Q: What does an ML model of a dielectric-dependent hybrid + SOC give for a β-AlIn0.25Ga0.75O3/β-(Al0.75Ga0.25)2O3 heterostructure, (010) orientation, at the in-plane lattice constant of β-Al1.5Ga0.5O3 (remark: this method failed a lab check)?
A: The E_v(β-AlIn0.25Ga0.75O3) - E_v(β-Al1.5Ga0.5O3) is 0.12 eV.